Estimates, from a fitted model

For each compound: ML-estimated room-temperature resistivity [μΩ cm]; ML-estimated room-temperature thermal conductivity [W/(m K)]; ML-estimated linear thermal expansion coefficient [×10⁻⁶ K⁻¹]; ML-estimated volume per atom [Å^3]; ML-estimated Debye characteristic temperature [K]
Lu1 Ni3 P1: 91 10.5 11.5 13.29 330
Au3 Cd1 Mo2 Ti2: 43.9 18.8 11.4 16.67 250
Pm-3m Sc3SnN: 52 18.1 10.6 17.44 460
Co9 Si17 Y2 Zr6: 126 7.3 9.4 14.53 550
C2 Ge1 Zr3: 36.1 27.0 7.5 15.05 560
Cr3 Sb7: 125 3.51 12.8 22.7 270
In136 Tl24 (Fd$\bar{3}$m): 15.2 49.0 29.2 26.5 99
P-62m NdIn0.97Sn0.03Rh: 72 11.7 12.9 22.0 220
Fe2 In1 Lu1: 117 9.4 13.3 17.42 270
Al1 C3 La2: 145 4.91 9.5 17.78 350
Ag1 Ir2 Yb2: 57 14.9 11.3 19.18 190
Ca1 Ir1 (P2$_{1}$): 26.4 31.4 13.3 21.3 230
C2/m Ge3Mo2: 109 8.0 10.1 15.39 480
Ca1 Cd1 Rh1 (Pnma): 22.1 35.0 15.3 21.3 240
Al2Nb: 39.9 25.7 10.0 16.07 530
Al1 Ga5 Pt1: 25.6 30.5 15.6 17.23 290
Cr2 Sc1: 42.1 22.7 8.9 15.52 420
Ge0.05W0.95Te2: 644 4.87 7.7 25.7 140
Ga9 Mg4 Mn3 Nb4: 79 5.8 12.9 16.34 360
Mo1 Si1 Zr1: 62 21.0 7.3 16.62 450
Li1 Ni6: 9.0 87 13.8 11.10 450
Ga2Mo3C: 103 10.9 8.9 13.71 350
Na1 Sc4 Si5 Tm2: 70 8.8 12.0 20.1 410
Ir1 La1 P2 Pt2: 133 6.6 10.1 17.31 260